KCaMg4BeH20Os3 (P21/m) by ML-r²SCAN → εs 12
LaNi3 contact on β-Ga2O3 (100) by ML-r2SCAN with HSE06 band edges (remark: this method failed a lab check) → n-type SBH 0.1 eV